Approximate values: calculated results with some random noise added.

Turning to AlGaAs<sub>2</sub>(001) [P-4m2] [zincblende (100)] on Pb<sub>2</sub>ZrTiO<sub>6</sub>(110) [I4mm] [perovskite (100)], the approximate r2SCAN+rVV10 with HSE06 band edges conduction band offset of the film with respect to the substrate amounts to -0.05 eV.
Method: approximate r2SCAN with HSE06 band edges; property: E<sub>c</sub> − E<sub>F</sub> at the interface; structure: a Cu<sub>3</sub>Se<sub>2</sub>/Si(110) Schottky contact (remark: this method failed its lab check); value: about 0.66 eV.
System: the vacancy-containing Σ3(112) Mo grain boundary (large-volume atomic site vacant, 2-fold supercell); functional: approximate r²SCAN; average segregation energy per defect: about -0.44 eV.
The approximate r²SCAN value of the migration energy (E<sub>m</sub>) for three-dimensional transport for diffusion of interstitial carbon in Nb is 1.25 eV.
Note on Cmcm ScGe2(010) on Pm-3m RuAl(100): work of separation with approximate r2SCAN+rVV10 is about 5.09 J/m2.
Next is P63/mmc Ru(0001) on Fm-3m K2Se(111) (remark: this method failed a lab check: a barrier's change between two metals on one substrate), where approximate r2SCAN+rVV10 with HSE06 band edges puts the E<sub>c</sub> − E<sub>F</sub> at the interface at -0.3 eV.
The predicted conduction band offset of the second layer with respect to the first layer for Al0.5Ga0.5As0.0625Sb0.9375/InAs on InAs(001), using approximate HSE06 + spin-orbit coupling, is about -1.2 eV.
For Ca<sub>4</sub>Bi<sub>2</sub>O(001) [I4/mmm] on BaAgSb(10-10) [P6<sub>3</sub>/mmc], the conduction band offset of the film with respect to the substrate at the approximate r2SCAN+rVV10 with HSE06 band edges level of theory is about -0.89 eV.
The approximate r2SCAN+rVV10 functional places the work of separation for GeTe(100) [Fm-3m] deposited on Ca<sub>3</sub>SnO(100) [Pm-3m] at about 0.71 J/m2.
Modelling PtTeSe on GaGeTe with approximate r2SCAN+rVV10 with HSE06 band edges, one finds that the conduction band offset of the top layer with respect to the bottom layer is about -0.71 eV.
The approximate HSE number for the binding energy of the complex (Fermi energy at mid-gap, positive if bound) of S on As's site next to Te on As's site in zinc-blende GaAs (F-43m) is about 0.00 eV.
With the approximate r²SCAN functional, the Q<sub>d</sub> for tantalum-vacancy-assisted migration of tantalum-site ruthenium in bcc Ta works out to about 4.73 eV.
Approximate r2SCAN+rVV10 puts the work of separation for La(111) on Ta2C(01−12) (anti-CdI2 structure) at 3.8 J/m2.
According to approximate r²SCAN, the highest solute-jump saddle-point energy E<sub>sp</sub> for nickel-vacancy-assisted migration of nickel-site manganese in Ni equals about 0.48 eV.
Modelling the complex formed by a vacancy on the zinc sublattice and fluorine on the oxygen site in ZnO with approximate HSE, one finds that the binding energy of the complex (neutral defects, positive if bound) is about 3.1 eV.
Evaluating the unrelaxed work of separation for crystalline PtRh on amorphous Al2O3 with 7 O/nm² between them (remark: a learned potential made the glass) with approximate r²SCAN gives 1.2 J/m2.
With approximate r2SCAN with HSE06 band edges, the E<sub>c</sub> − E<sub>F</sub> at the interface for a Pd<sub>5</sub>B<sub>2</sub>/AlGaSb<sub>2</sub>(001) Schottky contact (remark: this method failed its lab check) is about 0.58 eV.
